Estimates, from a fitted model

For each compound: ML-estimated energy gap [eV]; ML-estimated volume per atom [Å³]; ML-estimated thermal conductivity [W/(cm K)]
TiNb₀.₁P₁.₉S₆ is 1.47 24.3 0.0238
Al0.24Ga0.76CuSe2 is 1.85 21.7 0.0285
FeMgEuSe₄ [Ama2, No. 40] is 1.00 24.9 0.0142
WS₀.₁₁Se₁.₈₉ [P6₃/mmc, No. 194] is 1.63 20.1 0.246
Li₂ZnSnS₀.₃Se₃.₇ is 1.99 24.3 0.0234
AuPb₄.₉₅Al₀.₀₅Te₈ is 0.24 32.1 0.00497
Hg₂Na₂S₃ is 2.44 23.9 0.0072
GaSb0.71P0.29 is 0.98 25.8 0.084
Sb₀.₂GaP₀.₈ is 1.79 21.8 0.153
Zn₄Yb₉CsS₁₈ is 2.46 23.0 0.0187
AgInGe3Se8 is 1.86 26.0 0.0066
CsAuI₀.₅₄Br₂.₄₆ is 1.47 35.9 0.00431
AlAsSeS₃ is 2.39 24.8 0.0202
Y3CuGeSe6.25Te0.75 [P63] is 1.71 23.8 0.0085
Al₀.₀₆Ga₀.₉₄PO₄ is 7.03 12.76 0.0345
AuSnLiO₃ is 2.23 12.85 0.0390
MgBi1.99Sb0.01Se4 is 0.60 26.9 0.0087
BaSc₀.₀₆Tm₁.₉₄Se₄ is 2.11 27.7 0.0126
Al₀.₂₆Ga₀.₇₄P is 2.34 20.3 0.301
Rb₂Cd₃B₁₆S₂₈ is 3.01 19.83 0.0270
La₂Ga₂BaO₇ is 4.39 14.11 0.0221
In4SnTe7 is 1.05 34.9 0.0060
Pb₂Nd₂S₇ is 1.45 23.8 0.0076
GaTe₄Hg₂Ag is 0.33 31.5 0.0093
Li₂B₄S₇ is 3.32 17.97 0.0417
K₄ZnAs₁.₉₇P₀.₀₃ is 1.38 36.7 0.0131
K₁.₅Cs₄.₅CdTe₄ is 2.56 46.4 0.00469
ZnGeK₂ is 0.95 33.2 0.0153
NaB₃P₂Se₁₀ is 2.52 23.9 0.0159
Mg3PrAs0.6P2.4 [P63/mmc] is 1.03 22.4 0.0257
LiAsSe₃ is 1.60 23.7 0.0145
RbPr₀.₃Nd₀.₇GeO₄ is 5.07 16.02 0.0158